Surrogate-model predictions for materials that may not exist (not first-principles results)

- YNiRu₂B(100) surface [P4/mmm, no. 123]: ML-LDA work function 4.4 eV
- amorphous As30Ge22Si48: ML-r²SCAN+rVV10 (remark: a learned potential made the glass) Young's modulus 77 GPa
- CaHBr (2L): ML-r²SCAN+rVV10 (remark: this method failed a lab check) work of adhesion 0.28 J/m^2
- non-crystalline TiCaB (atomic ratio Ti:Ca:B = 49:44:7, ρ = 2.589 g/cm³): ML-r²SCAN+rVV10 (remark: a learned potential made the glass) formation energy per atom 0.3 eV per atom
- (OF2)(PF5) [P21]: ML-r²SCAN+rVV10 average electron effective mass 16 mₑ
- ZrFeRuGe [F4̄3m, no. 216]: ML-r²SCAN (remark: without LO-TO splitting) maximum zone-center phonon frequency (no LO-TO splitting) 247 cm^-1
- Al₁₈.₇Ba₁₁.₇Ta₈.₆O₆₁.₁ glass: ML-r²SCAN+rVV10 (remark: a learned potential made the glass) formation energy per atom -3.2 eV per atom
- PtSr₃ [P4/mmm, no. 123]: ML-r²SCAN modulus of rigidity (G) 13 GPa
- SrCa₆Tl₁₆PbCl₃₂ [Cc, no. 9]: ML-r²SCAN+rVV10 bulk modulus 22 GPa
- NaSn2S4 [Pbcn]: ML-HSE06 predicted E_g 1.5 eV
- RhAuGe₂ [P3̄m1, no. 164]: ML-r²SCAN modulus of rigidity (G) 34 GPa
- PdGa on 6H-SiC(000-1): ML-r²SCAN γ_int 1.8 J/m^2
- amorphous SiO2/HfO2 with an oxide layer of 75% Nb and 25% Be: ML-r²SCAN (remark: a learned potential made the glass; this method failed a lab check; the HfO2 is largely crystalline) Vth change -0.12 V
- Ca2Nd2HfW2O12 [P21/c]: ML-r²SCAN heat of formation -3.1 eV per atom
- LaScO₃/KTaO₃ grown on LSAT(001): an ML model of a dielectric-dependent hybrid with spin–orbit coupling (remark: this method failed a lab check) VBO (first layer relative to the second layer) 0.4 eV
- Rh₃Sn₄ [C2/m, no. 12]: ML-r²SCAN+rVV10 bulk modulus 125 GPa
- Ga₅Au₂ [P3̄1m, no. 162]: ML-r²SCAN modulus of rigidity (G) 16 GPa
- WIr₃/Si(110), with segregated Mo: ML-r²SCAN γ_int 0.3 J/m^2
- La₂InSe(112) surface [Cmcm, no. 63]: ML-RPBE RPBE ΔE_ads(*O) -2.0 eV
- Au(111) on Ta₃N₅(110): ML-r²SCAN+rVV10 with HSE06 band edges electron barrier height 0.6 eV
- SmHfP [I4/mmm, no. 139]: ML-r²SCAN, from the Fermi surface ⟨ħω_p⟩ 3.6 eV
- Mg₂Ni₅Ge₄ [Fmmm, no. 69]: ML-r²SCAN predicted E_g 0.0 eV
- InGa5S6 [Cm]: ML-r²SCAN+rVV10 Tr(κ_L)/3 of the isotopically pure material at 300 K (BTE, r2SCAN functional) 7 W/m·K
- RbScO₂(110) surface [I4̄2d, no. 122]: ML-r²SCAN E_vac − E_VBM 4.1 eV